These calculated values have been blurred a little, so none is exact.

Evaluating the binding energy Eb for neutral pair from neutral constituents (positive means attraction) for a nitrogen substitutional on oxygen neighboring a magnesium substitutional on gallium in beta-Ga2O3 with approximate HSE06 gives 0.96 eV.
We report the approximate HSE06 binding energy Eb for neutral pair from neutral constituents (positive means attraction) for the hydrogen interstitial neighboring a lanthanum substitutional on hafnium in zircon-type HfSiO4 as about 6.2 eV.
The predicted binding energy Eb for neutral pair from neutral constituents (positive means attraction) for the lithium interstitial neighboring a nitrogen substitutional on oxygen in alpha-quartz SiO2, using approximate HSE06, is about 5.5 eV.
This section concerns Hf on La's site next to a vacancy of O in hexagonal La2O3 (P-3m1) (remark: a level of Hf_La(0) may be missing), whose binding energy Eb for neutral pair from neutral constituents (positive means attraction) in approximate HSE06 is about 0.2 eV.
Turning to a nitrogen vacancy neighboring a carbon substitutional on nitrogen in wurtzite GaN (P63mc), the approximate HSE06 binding energy Eb for neutral pair from neutral constituents (positive means attraction) amounts to about 3.26 eV.
